compound; space group; system; method; remark; formation energy for EF in the middle of the band gap [eV]
BaGa4O7; Pmn21; F on O's site, in the growth that favours it most; ML-r2SCAN with HSE06 band edges; further charges may be stable; -0.44